compound	symmetry	case	theory	result
Ba4Ti3O10	I4/mmm	at 300 K	ML-r2SCAN	isotopically pure κph 3.9 W/m·K
Fe3In6MoO15	C2, No. 5	temperature: 300 K	ML-r2SCAN+U	isotopically pure κph 7.5 W/m·K
Mg4Ti5O14	I41/acd	at 300 K	ML-r2SCAN	isotopically pure κph 5.0 W/m·K
FNO4V	C2/c, No. 15	temperature: 300 K	ML-r2SCAN+U	isotopically pure κph 3.5 W/m·K
CdTe3	C2/c, No. 15	temperature: 300	ML-r2SCAN+rVV10	isotropic average of the lattice thermal conductivity tensor at 300 K without isotopic disorder (phonon Boltzmann equation, r2SCAN meta-GGA) 0.72 W/m·K
BiGa3O6	Pbca, No. 61	temperature: 300	ML-r2SCAN	isotropic average of the lattice thermal conductivity tensor at 300 K without isotopic disorder (phonon Boltzmann equation, r2SCAN meta-GGA) 2.19 W/m·K
In2AlSbSe3	P1	temperature: 300	ML-r2SCAN+rVV10	isotropic average of the lattice thermal conductivity tensor at 300 K without isotopic disorder (phonon Boltzmann equation, r2SCAN meta-GGA) 4.1 W/m·K
DyS6Y3	P21/m, No. 11	temperature: 300	ML-r2SCAN	isotropic average of the lattice thermal conductivity tensor at 300 K without isotopic disorder (phonon Boltzmann equation, r2SCAN meta-GGA) 3.3 W/m·K
Ge3Os2	Pbcn, No. 60	temperature: 300 K	ML-r2SCAN	isotopically pure κph 3.5 W/m·K
Na2Nb4O11	C2/m, No. 12	-	ML-r2SCAN	isotropic average of the lattice thermal conductivity tensor at 300 K without isotopic disorder (phonon Boltzmann equation, r2SCAN meta-GGA) 1.96 W/m·K
Mg2Se2SnSrTe2	C2, No. 5	-	ML-r2SCAN+rVV10	isotropic average of the lattice thermal conductivity tensor at 300 K without isotopic disorder (phonon Boltzmann equation, r2SCAN meta-GGA) 1.06 W/m·K
Br5Ca3CdH3Sb2	P4/nmm, No. 129	temperature: 300 K	ML-r2SCAN	isotopically pure κph 1.38 W/m·K
Sr5Ni2(BO3)4F2	P1	at 300 K	ML-r2SCAN	isotopically pure κph 1.35 W/m·K
Bi2SeTe2	P21/m, No. 11	temperature: 300 K	ML-r2SCAN+rVV10	isotopically pure κph 0.74 W/m·K
PtSe4Y2	Amm2, No. 38	temperature: 300 K	ML-r2SCAN	isotopically pure κph 1.99 W/m·K
O6Sc3Tm	Pnma, No. 62	temperature: 300 K	ML-r2SCAN	isotopically pure κph 3.6 W/m·K
B2BeGeN4	I-42m, No. 121	-	ML-r2SCAN	isotropic average of the lattice thermal conductivity tensor at 300 K without isotopic disorder (phonon Boltzmann equation, r2SCAN meta-GGA) 120 W/m·K
AlMgSe5YZn	P3m1, No. 156	temperature: 300 K	ML-r2SCAN	isotopically pure κph 5.8 W/m·K
Br2Ca	P-3m1, No. 164	temperature: 300	ML-r2SCAN+rVV10	isotropic average of the lattice thermal conductivity tensor at 300 K without isotopic disorder (phonon Boltzmann equation, r2SCAN meta-GGA) 3.3 W/m·K
AsCdIn3Se4	P1, No. 1	-	ML-r2SCAN	isotropic average of the lattice thermal conductivity tensor at 300 K without isotopic disorder (phonon Boltzmann equation, r2SCAN meta-GGA) 3.8 W/m·K
Ca3Gd4TiO11	P2221	at 300 K	ML-r2SCAN	isotopically pure κph 2.67 W/m·K
Ba2Ca2O7Sr	Cmcm, No. 63	-	ML-r2SCAN	isotropic average of the lattice thermal conductivity tensor at 300 K without isotopic disorder (phonon Boltzmann equation, r2SCAN meta-GGA) 2.16 W/m·K
Ga8MgO14Sr	Cc, No. 9	temperature: 300 K	ML-r2SCAN	isotopically pure κph 1.94 W/m·K
In3O6P2Y3	P-1, No. 2	temperature: 300	ML-r2SCAN	isotropic average of the lattice thermal conductivity tensor at 300 K without isotopic disorder (phonon Boltzmann equation, r2SCAN meta-GGA) 2.41 W/m·K